ML-r2SCAN predicts that Er2SiO4Se (space group Cmce) (remark: 4f levels left out) has a hydrostatic pressure coefficient of the energy gap of 8 meV/GPa.

ML-r2SCAN predicts that CaZnTi2O6 (space group C2/c, no. 15) has a hydrostatic pressure coefficient of the energy gap of -4 meV/GPa.

ML-r2SCAN+rVV10 predicts that C12H10CoN2Se6 (space group C2/c, no. 15) has a hydrostatic pressure coefficient of the energy gap of -27 meV/GPa.

ML-r2SCAN gives LiNbO3 (space group Pnma) a hydrostatic pressure coefficient of the energy gap of 21 meV/GPa.

ML-r2SCAN predicts that Rb2BaTi2Si4O14 (space group Ima2, no. 46) has a hydrostatic pressure coefficient of the energy gap of 43 meV/GPa.

ML-r2SCAN+rVV10 gives PtSeO (space group C2/m, no. 12) a hydrostatic pressure coefficient of the energy gap of -102 meV/GPa.

ML-r2SCAN+U gives LiEuP2O7 (space group P21/c, no. 14) a hydrostatic pressure coefficient of the energy gap of 28 meV/GPa.

ML-r2SCAN+rVV10 predicts that Na3Ba2PaSe6 (space group C2/m, no. 12) has a hydrostatic pressure coefficient of the energy gap of -6 meV/GPa.

ML-r2SCAN+rVV10 gives ordered Ba0.25Sr0.75S (space group Pm-3m, no. 221) a hydrostatic pressure coefficient of the energy gap of -37 meV/GPa.

ML-r2SCAN predicts that ZnMgS2 (space group Pmc21) has a hydrostatic pressure coefficient of the energy gap of 70 meV/GPa.

ML-r2SCAN+U predicts that ZnCr2GeO6 (space group Fmm2, no. 42) has a hydrostatic pressure coefficient of the energy gap of 16 meV/GPa.

ML-r2SCAN predicts that TlYSe2 (space group R-3m, no. 166) has a hydrostatic pressure coefficient of the energy gap of -99 meV/GPa.

ML-r2SCAN gives yttrium oxyorthogermanate (Y2GeO5) (space group Pnnm, no. 58) a hydrostatic pressure coefficient of the energy gap of 26 meV/GPa.

ML-r2SCAN gives Rb2HgO2 (space group I4/mmm, no. 139) a hydrostatic pressure coefficient of the energy gap of -20 meV/GPa.

ML-r2SCAN predicts that Au6SiWSe8 (space group F-43m) has a hydrostatic pressure coefficient of the energy gap of 48 meV/GPa.

ML-r2SCAN+rVV10 predicts that PH4BAsO4F (space group Cc, no. 9) has a hydrostatic pressure coefficient of the energy gap of -16 meV/GPa.

ML-r2SCAN+U gives Sr6Mg2ZnF18 (space group Cm, no. 8) a hydrostatic pressure coefficient of the energy gap of 46 meV/GPa.

ML-r2SCAN+U predicts that SrMn3TiO8 (space group Cm, no. 8) has a hydrostatic pressure coefficient of the energy gap of -7 meV/GPa.

ML-r2SCAN predicts that strontium thioaluminate (SrAl2S4) (space group I422, no. 97) has a hydrostatic pressure coefficient of the energy gap of -9 meV/GPa.

ML-r2SCAN gives mercuric tellurite (HgTeO3) (space group P-1, no. 2) a hydrostatic pressure coefficient of the energy gap of -62 meV/GPa.

ML-r2SCAN gives Sr3Ga3VSi2O14 (space group P321, no. 150) a hydrostatic pressure coefficient of the energy gap of 15 meV/GPa.

ML-r2SCAN predicts that Ba3NiNb2O9 (space group C2/m) has a hydrostatic pressure coefficient of the energy gap of -13 meV/GPa.